Machine-learning estimates, not calculations

{"compound": "bixbyite Y2O3", "system": "nearest-neighbor pair of a F atom at an interstitial site and a N atom occupying an O site", "method": "ML-predicted HSE06", "remark": "shallow levels aren't counted", "+2/+1 level relative to the VBM [eV]": 1.83}
{"compound": "monoclinic HfO2", "space_group": "P21/c", "system": "complex of the H interstitial and Sn substituting for Hf at nearest-neighbour separation", "method": "estimated HSE06", "association energy for Sn_Hf(-2) + H_i(-1) → Sn_Hf–H_i(-3) [eV]": -0.14}
{"compound": "AlN", "system": "Br substituting N and migrating via a N vacancy with charge +3, wurtzite", "method": "ML-HSE06", "kinetic barrier to long-range diffusion [eV]": 4.66}
{"compound": "crystalline InGaZnO4, with Ga and Zn ordered in rows", "system": "nearest-neighbor pair of W on the In site and Na substituting for Zn", "method": "ML-HSE06", "remark": "shallow levels aren't counted", "ε(+1/0) above the valence band maximum [eV]": 2.94}
{"compound": "rutile GeO2", "system": "Sc on Ge's site next to a vacancy of Ge", "method": "ML-HSE06", "remark": "shallow levels aren't counted", "thermodynamic -4/-5 level above the valence band [eV]": 2.83}
{"compound": "hexagonal La2O3", "system": "Sc interstitial carrying total charge +3", "method": "ML-predicted r2SCAN", "kinetic barrier to long-range diffusion [eV]": 1.43}
{"compound": "wurtzite GaN", "system": "Fe_Ga-Sb_Ga complex", "method": "ML-predicted HSE06", "remark": "shallow levels aren't counted", "+2/+1 transition level relative to the CBM (downward) [eV]": 1.43}
{"compound": "C", "space_group": "Fd-3m", "system": "vacancy-mediated Cd_C (V_C partner) with charge +1, diamond-cubic", "method": "ML-HSE06", "kinetic barrier to long-range diffusion [eV]": 9.05}
{"compound": "BN", "space_group": "F-43m", "system": "Nb on B's site next to Sr on B's site", "method": "ML-estimated HSE06", "stabilization energy of the pair in Nb_B(0) + Sr_B(-1) → Nb_B–Sr_B(-1) [eV]": 0.79}
{"compound": "zinc-blende InP", "space_group": "F-43m", "system": "diffusion of interstitial vanadium, +2 charge state", "method": "estimated r2SCAN", "migration barrier [eV]": 1.36}
{"compound": "4H-SiC", "system": "substitutional vanadium on the Si site next to the Co interstitial", "method": "ML-estimated DFT-HSE06", "E_b (positive if bound) for neutral defects [eV]": 1.85}
{"compound": "sapphire (Al2O3)", "system": "substitutional Sn on the Al site directly beside substitutional Br on the O site", "method": "surrogate HSE06", "fixed-charge binding energy (q = +2) [eV]": -0.39}